# Surrogate-model predictions for materials that may not exist (not simulated directly)

## IrFe on amorphous HfO2
ML-r²SCAN results
remark: a learned potential made the glass; this method failed a lab check
effective workfunction Φ_eff: 4.53 eV

## crystalline W3TiN4/a-SiO2
ML-r²SCAN results
remark: a learned potential made the glass; this method failed a lab check
effective workfunction Φ_eff: 4.87 eV

## crystalline Ta3Pd/a-HfO2
ML-r²SCAN results
remark: a learned potential made the glass; this method failed a lab check
effective workfunction Φ_eff: 3.85 eV

## Pb3Pt on amorphous ZrO2
ML-r²SCAN results
remark: a learned potential made the glass; this method failed a lab check
effective workfunction Φ_eff: 4.13 eV

## Fe3Sn on amorphous SiO2
ML-r²SCAN results
remark: a learned potential made the glass; this method failed a lab check
effective workfunction Φ_eff: 4.44 eV

## crystalline Mo3YN4/a-Al2O3
ML-r²SCAN results
remark: a learned potential made the glass; this method failed a lab check
effective workfunction Φ_eff: 3.46 eV

## largely disordered CaMo/a-HfO2
ML-r²SCAN results
remark: a learned potential made the glass; this method failed a lab check
effective workfunction Φ_eff: 3.33 eV

## crystalline Ni3W/a-HfO2
ML-r²SCAN results
remark: a learned potential made the glass; this method failed a lab check
effective workfunction Φ_eff: 4.30 eV

## Tc3Si/a-ZrO2
ML-r²SCAN results
remark: a learned potential made the glass; this method failed a lab check
effective workfunction Φ_eff: 4.25 eV

## Cu/a-HfSiO4
ML-r²SCAN results
remark: a learned potential made the glass; this method failed a lab check
effective workfunction Φ_eff: 4.27 eV

## Co3Zn/a-HfO2
ML-r²SCAN results
remark: a learned potential made the glass; this method failed a lab check
effective workfunction Φ_eff: 4.02 eV

## Zn/a-HfO2, with 7 interfacial O atoms per nm²
ML-r²SCAN results
remark: a learned potential made the glass; this method failed a lab check
effective workfunction Φ_eff: 4.36 eV

## HfPd/a-HfO2
ML-r²SCAN results
remark: a learned potential made the glass; this method failed a lab check
effective workfunction Φ_eff: 3.59 eV

## crystalline MoRe/a-Al2O3
ML-r²SCAN results
remark: a learned potential made the glass; this method failed a lab check
effective workfunction Φ_eff: 4.44 eV

## crystalline Os3Tc/a-HfO2
ML-r²SCAN results
remark: a learned potential made the glass; this method failed a lab check
effective workfunction Φ_eff: 4.47 eV

## NiRu/a-HfSiO4
ML-r²SCAN results
remark: a learned potential made the glass; this method failed a lab check
effective workfunction Φ_eff: 4.60 eV